| compound | symmetry | system | functional | valence band maximum below the vacuum level [eV] |
|---|---|---|---|---|
| (100)-oriented orthorhombic BiInS₃ surface | No. 62 | - | ML-r²SCAN | 6.19 |
| ZnHg3S4 | R3m | (11-20) surface | ML-r²SCAN | 5.82 |
| (112̄0)-oriented rhombohedral Na₂Ba₃O₄ surface | No. 166 | - | ML-r2SCAN+rVV10 | 3.01 |
| (001)-oriented triclinic As₂O₅ surface | No. 2 | - | ML-r²SCAN | 9.15 |
| (102̄)-oriented monoclinic K₂SF₆ surface | No. 14 | - | ML-r2SCAN+rVV10 | 6.34 |
| (301)-oriented cubic Rb₁₅Na₂Ag₄Sb₇ surface | No. 197 | - | ML-r2SCAN+rVV10 | 2.15 |
| (010)-oriented monoclinic Mg₃SeTe₂ surface | No. 9 | - | ML-r²SCAN | 6.16 |
| (001)-oriented triclinic C₁₂H₁₀BrNO surface | No. 2 | - | ML-r²SCAN | 5.38 |
| Tl2TeO5 | Pnma | (101) surface | ML-r²SCAN | 5.70 |
| RbNb3O8 | Cmcm | (010) surface | ML-r2SCAN+rVV10 | 5.67 |
| (101)-oriented tetragonal ordered Ga₀.₇₅In₀.₂₅N surface | No. 121 | - | ML-r²SCAN | 5.55 |
| Ca3Zn3Se2O4 | Pmn21 | (120) surface | ML-r²SCAN | 4.81 |